crystal & space group & method & resistivity times mean free path along worst axis [×10⁻¹⁶ Ω m²] \\
\hline
Zr2NiAs & No. 11 & ML-r2SCAN meta-GGA & 39.1 \\
SmCuGa2 & No. 166 & ML-r2SCAN meta-GGA & 20.9 \\